compound	space group	system	method	remark	result
TaSb<sub>7</sub>Se<sub>13</sub>	P-1	-	ML-r2SCAN+rVV10	-	conduction-band effective mass 0.64 m₀
melt-quenched amorphous 62.6Bi<sub>2</sub>O<sub>3</sub>·30.9PbO·6.5TiO<sub>2</sub>	-	-	ML-r2SCAN with HSE06's shift	a learned potential made the glass; this method failed a lab check	estimated Tauc gap energy E<sub>T</sub> 2.92 eV
AsHS<sub>2</sub>	Pna2<sub>1</sub>	(012) surface, from the bulk band edges	ML-hybrid DFT (HSE06)	-	E<sub>vac</sub> − E<sub>VBM</sub> 6.39 eV
ZnGa4As4S	R3m	Mg on Ga's site, in the growth that favours it most	ML-r2SCAN with HSE06 band edges	further charges may be stable	formation energy with the Fermi level at midgap 0.45 eV
fcc copper	-	dilute Ga impurity	ML-DFT (r2SCAN)	-	dissolution energy from the elemental solute -0.45 eV
Si<sub>3</sub>N<sub>4</sub>(10−10) (α-silicon nitride structure)/Bi(0001) interface	-	-	ML-r2SCAN+rVV10 with HSE06 band edges	-	electron Schottky barrier 3.94 eV
amorphous Al38Si35B17Mg10 oxide	-	-	ML-r2SCAN with HSE06's shift	a learned potential made the glass; this method failed a lab check	estimated Tauc gap energy E<sub>T</sub> 6.42 eV
SbCoO3	Pnma	(100) surface	ML-DFT (r2SCAN)	-	adsorption energy E<sub>ads</sub> of H at the r2SCAN level -0.28 eV